Compound	Symmetry	Case	Functional	Remark	Result
NaScO2	Fdd2	(120) surface	ML-DFT (r2SCAN)	-	ionization energy 4.72 eV
glassy Al2O3–Bi2O3–HfO2–Ta2O5 (30.5 mol% Al2O3, 27.1 mol% Bi2O3, 30.5 mol% HfO2, 11.9 mol% Ta2O5)	-	-	ML-DFT (r2SCAN)	a learned potential made the glass	static dielectric constant 18.1
C9H5N3	P2_1/c, No. 14	Au substitutional on N	ML-r2SCAN+rVV10 with HSE06 band edges	further charges may be stable	transition level above valence band (+1/0) 0.43 eV
R-3m PtCoO2(01-12) on I4122 CdAs2(110)	-	-	ML-r2SCAN+rVV10 with HSE06 band edges	this method failed a lab check	electron barrier 0.35 eV
KZnCoO3	C222	-	ML-DFT (r2SCAN)	-	mean electron effective mass 11.9 m_e
SrZr0.25Ti0.75O3/PbHf0.75Sn0.25O3 on KTaO3(001)	-	-	an ML model of a dielectric-dependent hybrid + SOC	this method failed a lab check	electron barrier from the first layer into the second 0.10 eV
stack of two AsSeO4(OH) monolayers	-	-	ML-r2SCAN+rVV10	this method failed a lab check	work of separation 0.295 J/m²
Mg2Ni6N	Pbcm, orthorhombic	-	ML-DFT (r2SCAN)	-	plasma frequency 2.50 eV
GeAsTe	P4/nmm, tetragonal	-	ML-DFT (r2SCAN)	-	plasma frequency 5.65 eV
Y5N4	I4/m, tetragonal	-	ML-DFT (r2SCAN)	-	formation energy -1.69 eV/atom
Zn3SeS2	Cc, monoclinic	Zn vacancy (V_Zn)	ML-hybrid DFT (HSE06)	further charges may be stable	transition level above valence band (0/-1) 0.76 eV
Au2ICl6	C2/c, monoclinic	-	ML-r2SCAN+rVV10	-	predicted band gap 0.28 eV
Na2Sc2TeS3	C2, monoclinic	Sc vacancy (V_Sc)	ML-r2SCAN with HSE06 band edges	further charges may be stable	transition level above valence band (+1/0) 0.47 eV
non-crystalline Mo0.77Si0.17Hf0.06	-	-	ML-DFT (r2SCAN)	a learned potential made the glass	density 9.41 g/cm³
CaVP4O12	Cmcm	-	ML-r2SCAN+U	-	predicted band gap 2.93 eV
β-Zn(OH)Cl	-	-	ML-r2SCAN+rVV10	-	hole mass 2.59 m_e
CuSnO3	P-1, triclinic	-	ML-DFT (r2SCAN)	-	hole mass 5.5 m_e
bilayer Ta2AgS4	-	-	ML-r2SCAN+rVV10	this method failed a lab check	work of separation 0.404 J/m²
amorphous Te38Ge33Mo29 oxide	-	-	ML-r2SCAN+rVV10	a learned potential made the glass	Young's modulus 48.8 GPa
La2Ni3CuGe4	P-4m2, tetragonal	-	ML-DFT (r2SCAN)	-	plasma frequency 4.51 eV
TbPd6Zn6	Immm, orthorhombic	-	ML-DFT (r2SCAN)	-	shear modulus 45.5 GPa
LaCo2Al5	Immm, orthorhombic	-	ML-DFT (r2SCAN)	-	formation energy -0.45 eV/atom
Fe2O3	Cmce, orthorhombic	substitutional Mn on the Fe site (Mn_Fe)	an ML model of the study of a defect (r2SCAN, against HSE06's band edges)	further charges may be stable	defect's formation energy in mid-gap, under the growth that favours it 0.34 eV
TmNi2Sb2	I4/mmm	neutral Sb vacancy, Sb-rich	ML-DFT (r2SCAN)	-	formation energy 1.32 eV